These calculated values have been blurred a little, so none is exact

| compound | space group | system | functional | binding energy for E_F at the CBM (isolated defects minus complex) [eV] |
|---|---|---|---|---|
| HfO2 | Pca21 | Si on Hf's site next to Zr on Hf's site | approximate hybrid DFT (HSE06) | -0.62 |